Predictions of a model fitted to DFT for possibly hypothetical materials.

According to ML-r²SCAN+rVV10, Cr(110) on Ga2O3(010) (β-gallia structure) (remark: this method failed a lab check) has a W_sep of 3.1 J/m^2.
According to ML-r²SCAN+rVV10, lithium(110) on Mo-ended molybdenum diboride (0001) (remark: this method failed a lab check) has a W_sep of 2.3 J/m^2.